Na2CuAl2 (R-3m, #166) was studied in ML-HSE06, where its predicted E_gap equals 0.00 eV.
In2SbTeMg (P-3m1, #164) was studied in ML-HSE06, where its predicted E_gap equals 0.06 eV.
Within ML-HSE06, Ba4OI6 (P63mc, #186) is found to have a predicted E_gap of 4.81 eV.
Within ML-HSE06, RhZr7O16 (P1, #1) is found to have a predicted E_gap of 2.06 eV.
Within ML-HSE06, YTmSc2O6 (Cc, #9) (remark: 4f levels left out) is found to have a predicted E_gap of 6.06 eV.
In2Ga2SSe3Br4 (P1) was studied in ML-HSE06, where its predicted E_gap equals 2.91 eV.
Within ML-HSE06, Bi2ZnO4 (P4/ncc) is found to have a predicted E_gap of 3.35 eV.
Within ML-HSE06, Hf(CN2)2 (Fddd) is found to have a predicted E_gap of 3.57 eV.
Ca2Mg6BeSi3N10 (P-1) was studied in ML-HSE06, where its predicted E_gap equals 4.01 eV.
NH4Y(C2O4)(SO4)·H2O (P21/c, #14) was studied in ML-HSE06, where its predicted E_gap equals 5.20 eV.
Ba2InCrTe5 (Cmc21, #36) was studied in ML-HSE06, where its predicted E_gap equals 0.75 eV.
Within ML-HSE06, NdY2N3 (P61) (remark: 4f levels left out) is found to have a predicted E_gap of 1.74 eV.
Within ML-DD-RSH-CAM with spin-orbit coupling, BeGaAlTe4 (I-4) is found to have a predicted E_gap of 1.73 eV.
Cs5AuI4 (C2/m, #12) was studied in ML-HSE06, where its predicted E_gap equals 4.06 eV.
Within ML-HSE06, AlTi(BO3)2 (P2/c) is found to have a predicted E_gap of 2.90 eV.
Within ML-HSE06, Rb3PbMg2F9 (P41, #76) is found to have a predicted E_gap of 6.67 eV.